ML-r2SCAN meta-GGA gives Mn6NiCr in P4/mmm a single-crystal elastic constant C33 of 150 GPa.
ML-r2SCAN+rVV10 shifted to the HSE06 gap predicts that TaK3S3Se in R3m has a long-wavelength refractive index of 2.02.
ML-r2SCAN meta-GGA gives Al2Zn4Co9Sn6 in P3m1 a σ_abs/V for a small spherical nanoparticle in water at λ = 700–1350 nm of 5.69 μm²/μm³.
ML-r2SCAN meta-GGA gives Al13Mo2 in P-1 an intensity reflection coefficient at 650 nm of 59.8 %.
ML-r2SCAN meta-GGA predicts that Tl10Lu3Ce3 in Cmcm has a bare Drude plasma energy of 2.70 eV.
ML-r2SCAN+rVV10 shifted to the HSE06 gap predicts that SnAs2O6F2 in P-3 has a direct absorption edge (α = 10 μm⁻¹) of 6.13 eV.
ML-r2SCAN+rVV10 gives Ga2Ca2BaSb4 in C2/m an imaginary part of the relative permittivity at 633 nm of 11.7.
ML-r2SCAN meta-GGA predicts that V2HoLaS8 in Cmm2 has a single-crystal elastic constant C12 of 27 GPa.